# Output of a DFT surrogate for known or invented materials

| crystal | space group | system | functional | formation energy [eV] |
|---|---|---|---|---|
| Tl7Ag36Te22 | Fm-3m | neutral Ag vacancy, Ag-rich | ML-r²SCAN+rVV10 | 0.20 |
| Be5Mo2N8WZn | #160 | V_{N}^{0} center, N-rich | ML-DFT (r2SCAN) | 2.49 |
| MnPdAs (manganese palladium arsenide) | #216 | V_{As}^{0} center, As-rich | ML-DFT (r2SCAN) | 2.02 |
| InKO8Te2 | #13 | V_{O}^{0} center, O-rich | ML-DFT (r2SCAN) | 1.73 |
| ScBO3 | Cmcm | neutral B vacancy, B-rich | ML-DFT (r2SCAN) | 9.80 |
| YbSe2 (ytterbium selenide) | #129 | V_{Yb}^{0} center, Yb-rich | ML-DFT (r2SCAN) | 5.63 |
| RbTlS2 (rubidium thallium sulfide) | #140 | V_{S}^{0} center, S-rich | ML-r²SCAN+rVV10 | 1.49 |
| ordered Mo0.125W0.875C | #187 | V_{C}^{0} center, C-rich | ML-DFT (r2SCAN) | 2.39 |
| CrAlGe (chromium aluminum germanide) | #43 | V_{Al}^{0} center, Al-rich | ML-DFT (r2SCAN) | 1.21 |
| BaRu2 | Fd-3m | neutral Ru vacancy, Ru-rich | ML-DFT (r2SCAN) | 0.05 |
| Sc3S4 (scandium sulfide) | #176 | V_{Sc}^{0} center, Sc-rich | ML-DFT (r2SCAN) | 2.60 |
| PbCoPaO5 (lead cobalt protactinium oxide) | #15 | V_{Pa}^{0} center, Pa-rich | ML-DFT (r2SCAN) | 13.99 |